Learned estimates of DFT results for materials that may not exist (not first-principles results):

When Li3PrS3 (R-3, rhombohedral) is calculated with ML-r2SCAN shifted to the HSE06 gap, the birefringence Δn at 589 nm is 0.04.
We ran ML-r2SCAN+rVV10 shifted to the HSE06 gap on TiTeO3F2 (P21/m, monoclinic) and found that its birefringence Δn at 589 nm is 0.23.
We ran ML-r2SCAN shifted to the HSE06 gap on K6ZrO5 (I4mm, tetragonal) and found that its birefringence Δn at 589 nm is 0.016.
When Au3US4 (I4/mmm, tetragonal) is calculated with ML-r2SCAN shifted to the HSE06 gap, the birefringence Δn at 589 nm is 0.6.
When Sr2InAsTe5 (Cmc21, orthorhombic) is calculated with ML-r2SCAN+rVV10 shifted to the HSE06 gap, the birefringence Δn at 589 nm is 1.3.
We ran ML-r2SCAN+rVV10 shifted to the HSE06 gap on Cs5AgI4 (P4/m, tetragonal) and found that its birefringence Δn at 589 nm is 0.04.
We ran ML-r2SCAN+rVV10 shifted to the HSE06 gap on Rb2Cu2HfSe4 (C2/m, monoclinic) and found that its birefringence Δn at 589 nm is 0.6.
We ran ML-r2SCAN+U shifted to the HSE06 gap on Ag4NiAl2Te8O24 (P1, triclinic) and found that its birefringence Δn at 589 nm is 0.12.
When Ti3TaO8 (C2/m) is calculated with ML-r2SCAN+U shifted to the HSE06 gap, the birefringence Δn at 589 nm is 0.6.
We ran ML-r2SCAN shifted to the HSE06 gap on Al2HfO5 (Cmcm, orthorhombic) and found that its birefringence Δn at 589 nm is 0.04.
We ran ML-r2SCAN+rVV10 shifted to the HSE06 gap on Ba3BiN (P21/c, monoclinic) and found that its birefringence Δn at 589 nm is 0.3.
We ran ML-r2SCAN shifted to the HSE06 gap on Dy2Ge3O9 (P-1, triclinic) and found that its birefringence Δn at 589 nm is 0.03.
When C10H10SbN11 (Cmc21, orthorhombic) is calculated with ML-r2SCAN shifted to the HSE06 gap + SOC, the birefringence Δn at 589 nm is 0.24.
When KMoO2F3 (Imma, orthorhombic) is calculated with ML-r2SCAN shifted to the HSE06 gap, the birefringence Δn at 589 nm is 0.25.
When SrInAlTe4 (I-4, tetragonal) is calculated with ML-r2SCAN+rVV10 shifted to the HSE06 gap, the birefringence Δn at 589 nm is 0.3.
When K2Li2ThSe4 (C2/m, monoclinic) is calculated with ML-r2SCAN+rVV10 shifted to the HSE06 gap, the birefringence Δn at 589 nm is 0.13.